# Approximate values from a learned model for materials that may not exist (not simulated directly)

Calculations on Al4V4CuNi3 (R3m) with ML-r2SCAN meta-GGA yield a Drude plasma energy ħΩ_p of 1.73 eV.

With ML-r2SCAN meta-GGA, we obtain for Pd2PtS (Pmmn) a Drude plasma energy ħΩ_p of 3.14 eV.

Calculations on FeMn2S4 (P63/mmc) with ML-r2SCAN meta-GGA yield a Drude plasma energy ħΩ_p of 1.93 eV.

Calculations on Ba3InMgGe2 (Imm2) with ML-r2SCAN meta-GGA yield a Drude plasma energy ħΩ_p of 1.84 eV.

With ML-r2SCAN meta-GGA, we obtain for Zr16Mn2Ag2Pt (P-1) a Drude plasma energy ħΩ_p of 1.92 eV.

With ML-r2SCAN meta-GGA, we obtain for V6Co2Cu4Ge7Rh5 (R-3m) a Drude plasma energy ħΩ_p of 1.78 eV.

With ML-r2SCAN meta-GGA, we obtain for MgCuAu4 (C2/m) a Drude plasma energy ħΩ_p of 7.59 eV.

Calculations on Y3FeRh4 (P4/mmm) with ML-r2SCAN meta-GGA yield a Drude plasma energy ħΩ_p of 3.58 eV.

Calculations on Y2NiPt3Mg2 (P3m1) with ML-r2SCAN meta-GGA yield a Drude plasma energy ħΩ_p of 4.09 eV.

Calculations on BiMgPtO6 (P42nm) with ML-r2SCAN meta-GGA yield a Drude plasma energy ħΩ_p of 0.66 eV.

With ML-r2SCAN, from the Fermi surface, we obtain for TaNbZn3 (I4mm) a mean intraband plasma frequency of 4.10 eV.

With ML-r2SCAN meta-GGA, we obtain for Y4Pt (I4/m) a Drude plasma energy ħΩ_p of 2.35 eV.